A fitted model's guesses for real and hypothetical materials (not calculations).

We ran ML-r2SCAN+rVV10 on R-3m Bi2Te2S(0001) on Cmcm TiSi2(010) (remark: this method failed a lab check) and found that its work of separation is 1.13 J/m².
We ran ML-r2SCAN+rVV10 on a hexagonal CdSe(11-20)/Bi2Te2S(0001) stack (remark: this method failed a lab check) and found that its work of separation is 0.24 J/m².